## KMgO4P in P21/c, temp. 300 K
ML-DFT (r2SCAN) results
tunnelling percent of conductivity: 47.0